# Predictions of a model fitted to DFT for real and hypothetical materials (not simulated directly)

When an Ir(110)/InP(110) Schottky contact is calculated with ML-r²SCAN+rVV10 with HSE06 band edges (remark: this method failed a lab check), the Schottky barrier height for electrons is 0.3 eV.
When a LaGa2(0001)/ZnSb2O6(100) Schottky contact is calculated with ML-r²SCAN+rVV10 with HSE06 band edges (remark: this method failed a lab check), the Schottky barrier height for electrons is -0.7 eV.
When a PrMg2(110)/GaSb(110) Schottky contact is calculated with ML-r²SCAN+rVV10 with HSE06 band edges (remark: this method failed a lab check; 4f levels left out), the Schottky barrier height for electrons is 0.5 eV.
When I41/amd YSi2(001) on Pnma SrZrO3(010) is calculated with ML-r²SCAN+rVV10 with HSE06 band edges (remark: this method failed a lab check), the Schottky barrier height for electrons is 1.6 eV.
When a LuS(100)/MgO(100) Schottky contact is calculated with ML-r²SCAN+rVV10 with HSE06 band edges (remark: this method failed a lab check), the Schottky barrier height for electrons is 1.9 eV.
We ran ML-r²SCAN+rVV10 with HSE06 band edges on a Ti5Si4(001)/Bi2GeO5(100) Schottky contact (remark: this method failed a lab check) and found that its Schottky barrier height for electrons is 0.8 eV.
We ran ML-r²SCAN+rVV10 with HSE06 band edges on a NbAs(101)/SrCaSi(001) Schottky contact, lattice match 3 (remark: this method failed a lab check) and found that its Schottky barrier height for electrons is 0.4 eV.
When a PrCd(100)/LaCrO3(001) Schottky contact is calculated with ML-r²SCAN+rVV10 with HSE06 band edges (remark: this method failed a lab check; 4f levels left out), the Schottky barrier height for electrons is 1.4 eV.
We ran ML-r²SCAN+rVV10 with HSE06 band edges on an Ag(111)/PbCl2(001) Schottky contact (remark: this method failed a lab check) and found that its Schottky barrier height for electrons is 1.1 eV.
We ran ML-r²SCAN+rVV10 with HSE06 band edges on C2/m NbAs2(001) on P-3m1 CaMg2Bi2(10-11) (remark: this method failed a lab check) and found that its Schottky barrier height for electrons is 0.6 eV.
When Pnma Ir2Si(001) on R-3m Ba2NF(10-14) is calculated with ML-r²SCAN+rVV10 with HSE06 band edges (remark: this method failed a lab check), the Schottky barrier height for electrons is 0.6 eV.
We ran ML-r²SCAN+rVV10 with HSE06 band edges on I4/mmm Pt2Si(112) on Fm-3m Cs2ZrCl6(111) (remark: this method failed a lab check) and found that its Schottky barrier height for electrons is 1.9 eV.